* non-crystalline GeSbSeS (atomic ratio Ge:Sb:Se:S = 26:18:15:41): ML-r2SCAN+rVV10 (remark: a learned potential made the glass) formation energy -0.18 eV/atom
* non-crystalline Ta–Mg–O (22.1 at.% Ta, 11.4 at.% Mg and 66.6 at.% O): ML-r2SCAN+rVV10 (remark: a learned potential made the glass) formation energy -3.04 eV/atom
* non-crystalline WH (atomic ratio W:H = 93:7, 2.354 g/cm3): ML-r2SCAN+rVV10 (remark: a learned potential made the glass) formation energy 0.56 eV/atom
* non-crystalline B–Li–Al–O (25.6 at.% B, 14.2 at.% Li, 5.9 at.% Al and 54.3 at.% O): ML-r2SCAN+rVV10 (remark: a learned potential made the glass) formation energy -2.62 eV/atom
* amorphous Si58Mg42 oxynitride with 21% N: ML-r2SCAN+rVV10 (remark: a learned potential made the glass) formation energy -2.56 eV/atom
* non-crystalline Mg–Hf–Si–O–N (20.3 at.% Mg, 11.7 at.% Hf, 11.2 at.% Si, 38 at.% O and 18.7 at.% N): ML-r2SCAN+rVV10 (remark: a learned potential made the glass) formation energy -2.54 eV/atom
* amorphous Si45H55 at 2.310 g/cm³: ML-r2SCAN+rVV10 (remark: a learned potential made the glass) formation energy 0.23 eV/atom
* non-crystalline In–Sn–O (38.1 at.% In, 1.6 at.% Sn and 60.3 at.% O): ML-r2SCAN+rVV10 (remark: a learned potential made the glass) formation energy -1.77 eV/atom